Calculated results with some random noise added

Formula, Symmetry, System, Functional, "Association energy (Fermi level at the conduction band minimum, > 0 is attractive) [eV]"
monoclinic HfO2, #14, Mg–Sn defect pair (Mg_Hf–Sn_Hf), approximate HSE06 hybrid DFT, -0.8